{"compound": "MgReO3 (magnesium rhenium oxide)", "space_group": "Pmn21", "method": "ML-r2SCAN", "B0 [GPa]": 198}
{"compound": "KNa2LaBr6 (potassium sodium lanthanum bromide)", "space_group": "R3", "method": "ML-r2SCAN+rVV10", "B0 [GPa]": 17.4}
{"compound": "Ti2Ta2Rh", "space_group": "I4/mmm", "method": "ML-r2SCAN", "B0 [GPa]": 180}
{"compound": "ZnNi14Ag5Sn2 intermetallic", "space_group": "P4/mmm", "method": "ML-PBEsol", "B0 [GPa]": 170}
{"compound": "Yb9Mo2P6S26", "space_group": "Amm2", "method": "ML-r2SCAN+rVV10", "B0 [GPa]": 49.9}
{"compound": "Ca3Lu2Ge5", "space_group": "Pbcm", "method": "ML-r2SCAN", "B0 [GPa]": 63}
{"compound": "Y4CoAg3", "space_group": "P4/mmm", "method": "ML-r2SCAN", "B0 [GPa]": 72}
{"compound": "InGaNi2H6Pd2", "space_group": "Fd-3m", "method": "ML-r2SCAN", "B0 [GPa]": 131}
{"compound": "Zr3Ti5N8", "space_group": "R-3m", "method": "ML-r2SCAN", "B0 [GPa]": 276}
{"compound": "TiMnB4 (titanium manganese boride)", "space_group": "Immm", "method": "ML-r2SCAN", "B0 [GPa]": 237}
{"compound": "CaTeZn2Ge", "space_group": "Imm2", "method": "ML-r2SCAN", "B0 [GPa]": 53}
{"compound": "Mn8Rh13Sb8", "space_group": "F-43m", "method": "ML-r2SCAN", "B0 [GPa]": 159}